Task: estimate the ML-r2SCAN+rVV10 and r2SCAN result for INZr (space group R-3m).
Answer: hole Fröhlich parameter α_h 0.97

Task: estimate the ML-r2SCAN result for F2Na5O4V (space group Amm2).
Answer: hole Fröhlich parameter α_h 11.7

Task: estimate the ML-r2SCAN result for Ba2O6SbTl (space group Fm-3m).
Answer: hole Fröhlich parameter α_h 3.4

Task: estimate the ML-r2SCAN result for AlMo3O6 (space group C2/m).
Answer: hole Fröhlich parameter α_h 2.02

Q: What does ML-r2SCAN+rVV10 and r2SCAN give for Br3NbO (space group C2)?
A: The hole Fröhlich parameter α_h is 2.16.

Q: What does ML-r2SCAN give for KTlTeO3 (space group P-3)?
A: The hole Fröhlich parameter α_h is 5.3.

Task: estimate the ML-r2SCAN result for N2SrTi (space group R-3m).
Answer: hole Fröhlich parameter α_h 1.08

Q: What does ML-r2SCAN give for C17H15N3O4S (space group P21/c)?
A: The hole Fröhlich parameter α_h is 4.2.

Task: estimate the ML-r2SCAN+rVV10 and r2SCAN result for TlSbSe3 (space group Cm).
Answer: hole Fröhlich parameter α_h 1.31

Q: What does ML-r2SCAN give for BaF2O5TeW (space group P21/c)?
A: The hole Fröhlich parameter α_h is 6.8.

Task: estimate the ML-r2SCAN+rVV10 and r2SCAN result for Li4Zn2SnGeSe8 (space group P-1).
Answer: hole Fröhlich parameter α_h 1.32

Q: What does ML-r2SCAN give for B2Ge2O7 (space group C2/c)?
A: The hole Fröhlich parameter α_h is 6.0.

Q: What does ML-r2SCAN+rVV10 and r2SCAN give for CsS2Y (space group R-3m)?
A: The hole Fröhlich parameter α_h is 2.43.

Q: What does ML-r2SCAN give for Ag2CdPbS3Se2Si (space group Pc)?
A: The hole Fröhlich parameter α_h is 2.15.

Task: estimate the ML-r2SCAN+rVV10 and r2SCAN result for AlI3La3O6Sb (space group R3m).
Answer: hole Fröhlich parameter α_h 4.0

Q: What does ML-r2SCAN give for GaLiSSe (space group I212121)?
A: The hole Fröhlich parameter α_h is 1.17.